Machine-learning estimates, not calculations

Compound & Space group & System & Theory & Result \\
\hline
zinc-blende ZnS & - & Nb_Zn-Naᵢ pair & estimated HSE06 hybrid DFT & binding energy (positive if they attract) (Nb_Zn(-1) + Na_i(+1) → Nb_Zn–Na_i(0)) 0.72 eV \\
carbon & Fd3̄m & Se_C-V_C pair & ML-HSE06 hybrid DFT & binding energy (positive if they attract) (Se_C(+1) + v_C(-1) → Se_C–v_C(0)) 9.14 eV \\